## Si$_{0.78}$Bi$_{0.22}$O$_{1.05}$N$_{0.56}$ glass
ML-r2SCAN+rVV10 results
remark: a learned potential made the glass
density: 4.04 g/cm³

## amorphous Ca39Ta33Y28 oxide
ML-r2SCAN+rVV10 results
remark: a learned potential made the glass
density: 5.68 g/cm³

## SiO$_{2}$–K$_{2}$O–ZnO glass (43.4 mol% SiO$_{2}$, 20.5 mol% K$_{2}$O, 36.1 mol% ZnO)
ML-r2SCAN+rVV10 results
remark: a learned potential made the glass
density: 3.04 g/cm³

## HfO$_{2}$–La$_{2}$O$_{3}$–WO$_{3}$–Y$_{2}$O$_{3}$ glass (51.9 mol% HfO$_{2}$, 13 mol% La$_{2}$O$_{3}$, 24.7 mol% WO$_{3}$, 10.5 mol% Y$_{2}$O$_{3}$)
ML-r2SCAN+rVV10 results
remark: a learned potential made the glass
density: 7.36 g/cm³

## amorphous In58Mg31Ge11 oxide
ML-r2SCAN+rVV10 results
remark: a learned potential made the glass
density: 5.72 g/cm³

## Fe$_{79}$W$_{10}$Nb$_{6}$Co$_{5}$ glass (at.%)
ML-DFT-r2SCAN results
remark: a learned potential made the glass
density: 9.32 g/cm³

## Sn$_{12}$Ge$_{12}$Sb$_{40}$Se$_{36}$ glass (at.%)
ML-r2SCAN+rVV10 results
remark: a learned potential made the glass
density: 5.62 g/cm³

## Zr$_{65}$Ta$_{24}$Ge$_{11}$ glass (at.%)
ML-DFT-r2SCAN results
remark: a learned potential made the glass
density: 8.58 g/cm³

## W$_{78}$Ni$_{22}$ glass (at.%)
ML-DFT-r2SCAN results
remark: a learned potential made the glass
density: 16.65 g/cm³

## Al$_{55}$Zr$_{21}$Fe$_{16}$Cu$_{8}$ glass (at.%)
ML-DFT-r2SCAN results
remark: a learned potential made the glass
density: 4.95 g/cm³

## amorphous Zr69Ba16Ti15 oxide
ML-r2SCAN+rVV10 results
remark: a learned potential made the glass
density: 5.20 g/cm³

## Ta$_{50}$Ni$_{50}$ glass
ML-DFT-r2SCAN results
remark: a learned potential made the glass
density: 13.91 g/cm³

## HfO$_{2}$–SiO$_{2}$ glass (64 mol% HfO$_{2}$, 36 mol% SiO$_{2}$)
ML-r2SCAN+rVV10 results
remark: a learned potential made the glass
density: 6.72 g/cm³

## Ba$_{23}$Te$_{77}$ glass (at.%)
ML-r2SCAN+rVV10 results
remark: a learned potential made the glass
density: 5.52 g/cm³

## amorphous Fe68P12Ti14B6
ML-DFT-r2SCAN results
remark: a learned potential made the glass
density: 6.72 g/cm³

## Al$_{41}$Sb$_{16}$Te$_{43}$ glass (at.%)
ML-r2SCAN+rVV10 results
remark: a learned potential made the glass
density: 4.79 g/cm³

## Co$_{74}$Ta$_{15}$W$_{11}$ glass (at.%)
ML-DFT-r2SCAN results
remark: a learned potential made the glass
density: 12.24 g/cm³

## Y$_{2}$O$_{3}$–Al$_{2}$O$_{3}$–PbO glass (53.2 mol% Y$_{2}$O$_{3}$, 27 mol% Al$_{2}$O$_{3}$, 19.8 mol% PbO)
ML-r2SCAN+rVV10 results
remark: a learned potential made the glass
density: 5.13 g/cm³

## Ta$_{2}$O$_{5}$–Al$_{2}$O$_{3}$–ZrO$_{2}$–GeO$_{2}$ glass (31.6 mol% Ta$_{2}$O$_{5}$, 18.8 mol% Al$_{2}$O$_{3}$, 34.6 mol% ZrO$_{2}$, 15 mol% GeO$_{2}$)
ML-r2SCAN+rVV10 results
remark: a learned potential made the glass
density: 6.05 g/cm³

## Ge$_{61}$Si$_{39}$ glass (at.%)
ML-r2SCAN+rVV10 results
remark: a learned potential made the glass
density: 4.64 g/cm³

## amorphous Si38Ge30Se32
ML-r2SCAN+rVV10 results
remark: a learned potential made the glass
density: 3.95 g/cm³

## Si$_{0.51}$Mg$_{0.29}$Y$_{0.2}$O$_{0.71}$N$_{0.6}$ glass
ML-r2SCAN+rVV10 results
remark: a learned potential made the glass
density: 3.46 g/cm³

## TeO$_{2}$–Nb$_{2}$O$_{5}$–SiO$_{2}$ glass (75.3 mol% TeO$_{2}$, 17.6 mol% Nb$_{2}$O$_{5}$, 7.1 mol% SiO$_{2}$)
ML-r2SCAN+rVV10 results
remark: a learned potential made the glass
density: 5.06 g/cm³

## amorphous Ta65Ti30Si5 oxide
ML-r2SCAN+rVV10 results
remark: a learned potential made the glass
density: 6.41 g/cm³